## NiO6TiY2 (No. 148)
ML-r2SCAN+U shifted to the HSE06 gap results
optical anisotropy Δn in the long-wavelength limit: 0.078